Estimates for ideal, clean interfaces

estimated r²SCAN+rVV10 run on P-3m1 SrZn2P2(0001) covered by P21/m MoTe2(001) (remark: this method failed a lab check: work of separation) finished: work of separation = 0.4 J m⁻²
estimated r²SCAN+rVV10 run on Cmc21 Si2N2O(110) covered by R-3m B(01-12) finished: work of separation = 3.29 J m⁻²
estimated r²SCAN+rVV10 run on P21/m MoTe2(001) on I-42d MgSiAs2(110) (remark: this method failed a lab check: work of separation) finished: work of separation = 0.23 J m⁻²
estimated r²SCAN+rVV10 run on F-43m ZnTe(111)A covered by P-3m1 CaI2(0001) finished: work of separation = 0.16 J m⁻²
estimated r²SCAN+rVV10 run on F-43m YNiSb(110) covered by Pnnm RuSb2(010) finished: work of separation = 1.49 J m⁻²
estimated r²SCAN+rVV10 run on F-43m YPtSb(100) covered by Pm-3m Ti3AlN(100) (remark: this method failed a lab check: work of separation) finished: work of separation = 2.42 J m⁻²
estimated r²SCAN+rVV10 run on Pm-3m Cu3Au(100) covered by P63/mmc RhTe(10-10) finished: work of separation = 1.8 J m⁻²
estimated r²SCAN+rVV10 run on Fm-3m CdF2(110) covered by R-3m RbSmSe2(10-14) finished: work of separation = 0.96 J m⁻²
estimated r²SCAN+rVV10 run on P42/mbc SeO2(100) on P63/mmc MnTe(10-12) finished: work of separation = 0.75 J m⁻²
estimated r²SCAN+rVV10 run on Fm-3m GeTe(110) covered by Fm-3m Cs2PtCl6(110) finished: work of separation = 0.24 J m⁻²
estimated r²SCAN+rVV10 run on I4/mmm Ba4Sb2O(001) covered by P4/mmm TiAl(110) (remark: this method failed a lab check: work of separation) finished: work of separation = 0.85 J m⁻²
estimated r²SCAN+rVV10 run on Pm-3m CoAl(110) covered by Fm-3m Cu(100) finished: work of separation = 3.55 J m⁻²
estimated r²SCAN+rVV10 run on F-43m CdSe(110) covered by R-3m Bi(01-12) (remark: this method failed a lab check: work of separation) finished: work of separation = 0.32 J m⁻²
estimated r²SCAN+rVV10 run on Fd-3m Ge(110) covered by Fm-3m SnTe(110) finished: work of separation = 0.85 J m⁻²
estimated r²SCAN+rVV10 run on P-4m2 Ga2AsP(100) [zincblende (110)] covered by Im-3m Nb(110) (remark: this method failed a lab check: work of separation) finished: work of separation = 2.65 J m⁻²
estimated r²SCAN+rVV10 run on P63/mmc BN(0001) covered by Pm-3m AuZn(110) (remark: this method failed a lab check: work of separation) finished: work of separation = 0.45 J m⁻²